Approximate values: calculated results with some random noise added.

The approximate DFT-r2SCAN result for the E_b (solute–vacancy, positive = attractive) of vacancy-mediated Ta diffusion on the Al sublattice in Al (Fm-3m, fcc) is about 0.19 eV.
According to approximate r2SCAN (VASP, relaxed), the segregation energy E_seg from the bulk for Ga substituting for Si in atomic layer 1 of the interface between amorphous Co0.50Si0.50 and Si (site 2, coordinated by 3 Co and 4 Si, sample 1) equals -0.73 eV.
In the case of Hf on Al's site next to a vacancy of Al in α-Al2O3 (R-3c) (remark: v_Al can rearrange into a lower defect), the complex binding energy (> 0 is attractive) for (Hf_Al–V_Al)^+1 from Hf_Al^+1 + V_Al^0 from approximate DFT-HSE06 is about 1.29 eV.
This section concerns tin in gold at 500 K, whose intergranular segregation free energy in approximate DFT-r2SCAN is about -0.4 eV.
Applied to diffusion of interstitial Ru in GaN (P63mc, wurtzite, 2+ charge state) (remark: At the highest saddle the closed shell isn't the lowest electronic state; If the spin changes on the way, to 2 unpaired electrons, the barrier in r2SCAN could be as low as 2.25 eV; If the spin changes on the way, to 2 unpaired electrons, the barrier in HSE06 could be as low as 2.46 eV), approximate DFT-HSE06 gives the migration barrier in the (0 0 1) plane as about 2.78 eV.
With the approximate DFT-r2SCAN functional, the migration barrier for 3D diffusion for vacancy-mediated Mn diffusion on the Ni sublattice in Ni (Fm-3m, fcc) works out to about 1.45 eV.
Within approximate dielectric-dependent hybrid+SOC, the conduction band discontinuity ΔE_c (positive if higher in BiInO3) for the BaSn0.75Ti0.25O3–BiInO3 heterointerface, strained to BiInO3 (001) (remark: this method failed a lab check: barrier for electrons) comes to about -0.14 eV.
Within the approximate r2SCAN+rVV10 with HSE06 band edges approximation, the valence band discontinuity ΔE_v (positive if higher in Zr3GeO8) for the tetragonal Zr3GeO8(101)/palmierite-type Ba3V2O8(01-12) heterointerface takes the value 0.98 eV.
Entry for the W–C complex (W_Hf–C_O) in baddeleyite-type HfO2 (remark: the host may rearrange around C_O–W_Hf(+4); C_O–W_Hf can rearrange into a lower defect): approximate PBE0 complex binding energy (> 0 is attractive) for (C_O–W_Hf)^+4 from C_O^+3 + W_Hf^+1 = about 0.57 eV.
The entry for the H–Fe complex (H_i–Fe_Ga) in beta-Ga2O3 records the approximate DFT-HSE06 complex binding energy (> 0 is attractive) for neutral defects as 1.21 eV.
What does approximate r2SCAN+rVV10 with HSE06 band edges give for the conduction band discontinuity ΔE_c (positive if higher in HfSSe) of a HfSSe/WSe2 heterobilayer? about -1.2 eV.
Entry for the cubic CsCl(100)/tetragonal InGaSb2(001) [zincblende (100)] heterointerface: approximate r2SCAN+rVV10 with HSE06 band edges valence band discontinuity ΔE_v (positive if higher in CsCl) = about -4.4 eV.
The short answer is that the approximate DFT-r2SCAN migration energy along [0 1 0] for Cl migration by the vacancy mechanism in Al2O3 (C2/m, θ-phase, on O's site, paired with a vacancy of O, charge +3) is 2.71 eV.
